At the ML-r²SCAN+rVV10 level, amorphous Si0.56Sr0.38P0.06O1.65 (remark: a learned potential made the glass) shows a formation energy of -3.12 eV/atom.